Estimates, from a fitted model

ML-estimated room-temperature thermal conductivity [W/(m K)]:
Sr3SiS2 is 1.67
cubic GdMgBi (No. 216) is 2.55
KZnBi is 2.11
Ho3VO7 is 1.38
NaHI2F12 is 0.66
PdBr4 is 1.69
GeB2H2O3 is 5.1
BiS0.86Se0.14 is 0.60
LiY0.99Er0.01F4 is 5.6
LiNa2V3O9 is 2.15
NaY3GeS7 is 1.21
cubic AgIn5S7.97Pt0.03 (No. 227) is 2.58
Na2ZrTeO6 is 3.73
RuNi5B2O10 is 4.88
SrAg2SnSe4 is 0.494
CuGa0.99Sn0.01S2 is 5.6
Mg1.71Tm0.001Mo0.289O4 is 4.10
Y8MgO13 is 5.4
Y3Ga5Se12 is 1.26
NaMgIn is 18.4
Ta2PtS6 is 14.9
rhombohedral Ca1.004Mg0.982Sc0.0055Al0.0055Mn0.003C2O6 (No. 148) is 5.8
tetragonal Ba2Al2O5 (No. 92) is 2.14
Sr4GdB3O10 is 1.53